Approximate values: calculated results with some random noise added.

The table lists the approximate r²SCAN segregation energy (from the interior of Si0.5Ge0.5) for Be in place of Ge or Si at the interface of Si0.5Ge0.5 on Ge(001) (1.55×10¹⁴ per cm²) (remark: the alloy is an ordered stand-in) as about -0.40 eV.
System: a vacancy of Al next to interstitial H in θ-Al2O3 (C2/m) (remark: v_Al–H_i(-4) may not be converged; v_Al(-3) may not be converged); functional: approximate HSE06; binding energy (positive if they attract) (v_Al(-3) + H_i(-1) → v_Al–H_i(-4)): -0.59 eV.
The binding energy (positive if they attract) (Si_Hf(0) + v_O(+1) → Si_Hf–v_O(+1)) for a silicon–vacancy defect pair (Si$_{\mathrm{Hf}}$–V$_{\mathrm{O}}$) in ferroelectric orthorhombic hafnium dioxide, according to approximate r²SCAN, is 1.39 eV.
The valence offset (film less substrate) that approximate r²SCAN+rVV10 with HSE06 band edges assigns to Ag$_2$GeS$_3$ (100) [Cmc2$_1$] with a Bi$_2$Se$_3$ (0001) [R$\bar{3}$m] overlayer is -0.1 eV.
In approximate r²SCAN+rVV10, the work of separation associated with I4/mmm MoSi2(001) on R-3m B(01-12) (remark: this method failed a lab check: work of separation) is about 3.13 J/m².
Note that the approximate r²SCAN segregation energy at the deepest site for Bi-doped Ti at 450 K is about -0.51 eV.
Our approximate HSE06 estimate of the segregation energy (from the interior of GaAs) for interstitial copper at the interface of GaAs grown on (001)-oriented germanium (1.55×10¹⁴ per cm²) (remark: another sort of site lies lower) is about -0.3 eV.
Checked the approximate HSE06 transition level below conduction band (0/-2) for N on O's site next to N on O's site in β-Ga2O3 (C2/m) and got about 0.85 eV.
Method: approximate HSE06+SOC; property: electron barrier from the first layer into the second; structure: the CdTe–Mg$_{0.1875}$Cd$_{0.8125}$Te heterointerface, strained to CdTe (110); value: about 0.2 eV.
The predicted transition level below conduction band (-2/-4) for a boron–lithium defect pair (B$_{\mathrm{Be}}$–Li$_{\mathrm{Be}}$) in α-beryllia (remark: some electrons of B_Be–Li_Be(-4) may be the host's own; B_Be–Li_Be(-4) may not be converged), using approximate HSE06, is about 0.6 eV.
